{"compound": "non-crystalline Ba₀.₃₉La₀.₃₁Hf₀.₃O₁.₄₅", "method": "ML-r2SCAN+rVV10", "remark": "a learned potential made the glass", "density (d) [g/cc]": 6.6}
{"compound": "Sc₅Fe₁₆CoCuMo", "space_group": "P-42m", "method": "ML-r2SCAN", "resistivity ρ at 300 K [μΩ·cm]": 43}
{"compound": "CaTi₈Sn₁₅O₃₂", "space_group": "Cm", "method": "ML-r2SCAN", "B_0 [GPa]": 46}
{"compound": "HgCd2O3", "space_group": "P2/c", "system": "(111) surface", "method": "ML-r2SCAN+U", "IP [eV]": 5.4}
{"compound": "Li₂CaSnGeTe₃Se", "space_group": "R3m", "method": "ML-HSEsol", "formation energy [eV per atom]": -0.9}
{"compound": "Co3RuPd2", "space_group": "Fm-3m", "method": "ML-r2SCAN", "Drude plasma energy ħΩ_p [eV]": 5.2}
{"compound": "V11Se3I12BrF12", "space_group": "P21", "method": "ML-r2SCAN+U+rVV10", "electron effective mass m* [mₑ]": 15}
{"compound": "crystalline TaV on amorphous SiO2", "method": "ML-r2SCAN", "remark": "a learned potential made the glass", "W_sep (unrelaxed) [J/m²]": 2.8}
{"compound": "non-crystalline Ge₀.₃Sb₀.₂₇Se₀.₄₃", "method": "ML-r2SCAN with HSE06's shift", "remark": "a learned potential made the glass; this method failed a lab check", "estimated Tauc bandgap E_g [eV]": 0.7}
{"compound": "PbBiRhTiO6", "space_group": "R3", "method": "ML-HSE06", "estimated band-gap energy [eV]": 2.5}
{"compound": "monolayer MoSi2N4 on Sn(100)", "method": "ML-r2SCAN+rVV10 with HSE06 band edges", "remark": "this method failed a lab check", "barrier height Φ_Bn [eV]": 0.4}
{"compound": "RbAlTaO3F3", "space_group": "I212121", "method": "ML-r2SCAN", "static dielectric constant κ": 11}
{"compound": "Ag₂In₂Se₃S", "space_group": "C2", "method": "ML-HSE06 with spin-orbit coupling", "estimated band-gap energy [eV]": 1.1}
{"compound": "a-Al₂O₃ with a CoV overlayer", "method": "ML-r2SCAN", "remark": "a learned potential made the glass", "W_sep (unrelaxed) [J/m²]": 2.2}
{"compound": "BaSbO₂Cl", "space_group": "Cmcm", "system": "tellurium substituting for antimony (Te_Sb)", "method": "ML-r2SCAN with HSE06 band edges", "remark": "further charges may be stable", "acceptor level (-/0) above E_v [eV]": 2.8}
{"compound": "Re(0001) in contact with YOF(0001)", "method": "ML-r2SCAN+rVV10 with HSE06 band edges", "barrier height Φ_Bn [eV]": 3.0}
{"compound": "Cs6Ge2Mo6Os2O21", "space_group": "Pm", "system": "at 300 K", "method": "ML-r2SCAN", "lattice thermal conductivity without isotope scattering [W m⁻¹ K⁻¹]": 1.4}
{"compound": "TiPb2O4", "space_group": "P42/mbc", "method": "ML-evGW0", "estimated band-gap energy [eV]": 3.4}
{"compound": "Sr2HgIn3", "space_group": "P3m1", "method": "ML-r2SCAN", "formation energy [eV per atom]": -0.6}
{"compound": "NiTiMoO₆", "space_group": "P-1", "method": "ML-r2SCAN+U", "hole effective mass m_p* [mₑ]": 4}
{"compound": "BaTmCuTe3", "space_group": "Cmcm", "system": "at 300 K", "method": "ML-r2SCAN+rVV10", "lattice thermal conductivity without isotope scattering [W m⁻¹ K⁻¹]": 1.7}
{"compound": "Li₂Na₂CeS₄", "space_group": "C2/m", "method": "ML-r2SCAN+rVV10", "hole effective mass m_p* [mₑ]": 2.1}
{"compound": "Mg2Cd3TeS4", "space_group": "I-4m2", "system": "Tm on Cd's site", "method": "ML-r2SCAN+rVV10 with HSE06 band edges", "remark": "further charges may be stable; 4f levels left out", "donor level (0/+) above E_v [eV]": 1.7}
{"compound": "Cd₀.₃₇₅Mg₀.₆₂₅Te/Hg₀.₅Cd₀.₅Te heterojunction on CdTe(110)", "method": "ML-HSE06 + SOC", "remark": "this method failed a lab check", "conduction band lineup (Hg₀.₅Cd₀.₅Te measured from Cd₀.₃₇₅Mg₀.₆₂₅Te) [eV]": -1.1}
{"compound": "La solute in Ti at 600 K", "method": "ML-r2SCAN", "free energy of grain boundary segregation [eV]": -0.4}
{"compound": "Zn5FeO6", "space_group": "Ama2", "method": "ML-r2SCAN+U", "remark": "without LO-TO splitting", "top zone-centre optical mode [cm⁻¹]": 578}
{"compound": "bilayer Ti2PS2", "method": "ML-r2SCAN+rVV10", "remark": "this method failed a lab check", "work of separation [J/m²]": 0.37}
{"compound": "Ag(001) in contact with YF₃(010)", "method": "ML-r2SCAN+rVV10 with HSE06 band edges", "barrier height Φ_Bn [eV]": 3.5}
{"compound": "LiAu₃Ge₄", "space_group": "P6₃mc", "method": "ML-r2SCAN", "estimated band-gap energy [eV]": 0.0}
{"compound": "single-layer GaTe/Cu₃Au(111)", "method": "ML-r2SCAN+rVV10 with HSE06 band edges", "remark": "this method failed a lab check", "barrier height Φ_Bn [eV]": 0.6}
{"compound": "PbBiO(PO4)", "space_group": "P-1", "system": "P and Bi on each other's sites, charge: 0", "method": "ML-r2SCAN", "defect formation energy E_form of a closely spaced antisite pair [eV]": 3.9}
{"compound": "BaLi₂GeSe₄(010) surface", "space_group": "I222", "method": "an ML model of the study of adsorption in HSE06 (starting from r2SCAN+rVV10's structures)", "HSE06 adsorption energy of S [eV]": 0.6}